Rough figures, taken from calculations and perturbed at random

Q: What does approximate HSE06 give for Cd on Ga's site next to Mn on Ga's site in wurtzite GaN [P63mc]?
A: The binding energy (positive if bound) for Fermi energy at mid-gap is 0.07 eV.

Q: What does approximate HSE06 give for the Mg–Ca complex (Mg$_\text{Al}$–Ca$_\text{Al}$) in wurtzite aluminum nitride?
A: The binding energy (positive if bound) for Fermi energy at the valence band edge is 0.4 eV.

Q: What does approximate HSE06 give for the vacancy–Ca complex (Va$_\text{O}$–Ca$_\text{Hf}$) in monoclinic hafnium oxide [P2$_{1}$/c, no. 14]?
A: The binding energy (positive if bound) for (Ca$_\text{Hf}$-Va$_\text{O}$) (q = -1) formed from Ca$_\text{Hf}$ (q = -2) + Va$_\text{O}$ (q = +1) is 1.04 eV.

Q: What does approximate HSE06 give for the Ga–Bi complex (Ga$_\text{Si}$–Bi$_\text{Si}$) in diamond cubic silicon [Fd$\bar{3}$m, no. 227]?
A: The binding energy (positive if bound) for Fermi energy at mid-gap is 0.77 eV.

Task: estimate the approximate HSE06 result for the O–Zr complex (O$_\text{i}$–Zr$_\text{Ga}$) in monoclinic gallium oxide.
Answer: binding energy (positive if bound) for (Zr$_\text{Ga}$-O$_\text{i}$) (q = +1) formed from Zr$_\text{Ga}$ (q = +1) + O$_\text{i}$ (q = 0) 0.16 eV

Q: What does approximate HSE06 give for an oxygen divacancy (Va$_\text{O}$–Va$_\text{O}$) in cubic yttrium oxide [Ia$\bar{3}$, no. 206]?
A: The binding energy (positive if bound) for (Va$_\text{O}$-Va$_\text{O}$) (q = +3) formed from Va$_\text{O}$ (q = +1) + Va$_\text{O}$ (q = +2) is -0.58 eV.

Task: estimate the approximate HSE06 result for Si on Al's site next to a vacancy of Al in alpha-Al2O3 [R-3c] (remark: Si_Al–v_Al can rearrange into a lower defect; v_Al can rearrange into a lower defect).
Answer: binding energy (positive if bound) for (Si$_\text{Al}$-Va$_\text{Al}$) (q = +1) formed from Si$_\text{Al}$ (q = +1) + Va$_\text{Al}$ (q = 0) 1.2 eV

Q: What does approximate r²SCAN give for diffusion of interstitial Ni in bulk 2H-molybdenum disulfide (neutral)?
A: The ΔE$_{m}$ for migration in the (0 0 1) plane is 0.76 eV.

Task: estimate the approximate HSE06 result for S on O's site next to S on O's site in wurtzite ZnO [P63mc].
Answer: E$_{CBM}$ - E(0/2+) 1.92 eV

Task: estimate the approximate HSE06 result for the Ti–Si complex (Ti$_\text{Zr}$–Si$_\text{Zr}$) in monoclinic zirconia [P2$_{1}$/c, no. 14] (remark: the host may rearrange around Si_Zr–Ti_Zr(+2)).
Answer: binding energy (positive if bound) for (Si$_\text{Zr}$-Ti$_\text{Zr}$) (q = +2) formed from Si$_\text{Zr}$ (q = +1) + Ti$_\text{Zr}$ (q = +1) 0.15 eV

Q: What does approximate HSE06 give for N on O's site next to Sc on Mg's site in MgO [Fm-3m] (remark: N_O(+4) may not be converged)?
A: The binding energy (positive if bound) for Fermi energy at the valence band edge is -1.82 eV.